At room temperature the ML-estimated volume per atom of HoRhZn₂ is approximately 17.68 Å^3.